Estimated by a model fitted to DFT

Compound	Symmetry	System	Theory	Migration barrier [eV]
hexagonal lanthanum(III) oxide	P-3m1	interstitial zirconium (Zr_i) diffusion, charge state +2	ML-estimated r2SCAN	1.77
4H-carborundum	P63mc	diffusion of the Re_Si-V_Si complex, charge state -1	ML-predicted r2SCAN	4.13